Estimates, from a fitted model

Each compound, then its ML-estimated thermal conductivity [W m⁻¹ K⁻¹]
SbF5 2.57
Ca3.4La0.6Bi3 1.05
Rb0.98Ag0.02F 1.46
O6 Pr1 Ru1 Sr2 2.00
B1 Cu1 O1 Te1 4.58
Si0.8Pb0.2 11.3
TiCdS3 1.16
Ni0.7Pt0.3S (P42/m) 5.8
Al2VO4 8.9
Ca1.004Mg0.982Fe0.011Mn0.003Si0.5C1.5O6 4.41
Ba1 La2 Pt1 S5 1.14
AgV2Se4 0.83
Bi1 I11 W6 0.90
In2Sn2O7 4.38
Ba1 Ga2 O6 Si1 2.67
Br4 Pd1 1.69
NdLaO3 2.18
Pr2ZnSe4 1.15
Sc0.06Ga0.94N 30.7
Pd57Ag13 74
B1 I1 O1 4.58
Ca1 Cd3 O12 Si4 2.33
ordered K1.5Li0.5Te (P21/c) 1.37
Dy2 Er2 Lu2 O21 Si6 3.79
Al2 P4 Sr3 2.39
Mg1 S4 Tl2 0.81
SrRh4B4 19.8
Fe8 Ir1 O13 8.2
Ba4Ti2.6Pt0.4O10 1.53
Al0.32Ga0.68As 12.7
Cu0.1Ag0.9I 0.238
As2 Mn1 4.77